Task: estimate the ML-r2SCAN meta-GGA result for a-Y–Hf–Al–O (16.1 at.% Y, 12.7 at.% Hf, 8.6 at.% Al and 62.5 at.% O) (remark: a learned potential made the glass).
Answer: zero-frequency dielectric constant 16.9

Task: estimate the ML-r2SCAN meta-GGA result for a-Zn–Sn–La–O (30.3 at.% Zn, 11 at.% Sn, 2.6 at.% La and 56.1 at.% O) (remark: a learned potential made the glass).
Answer: zero-frequency dielectric constant 14.8

Task: estimate the ML-r2SCAN meta-GGA result for a-SiC0.818 (density 2.449 g/cm³) (remark: a learned potential made the glass).
Answer: zero-frequency dielectric constant 13.8

Q: What does ML-r2SCAN meta-GGA give for amorphous Al83Ni17 oxide (remark: a learned potential made the glass)?
A: The zero-frequency dielectric constant is 9.1.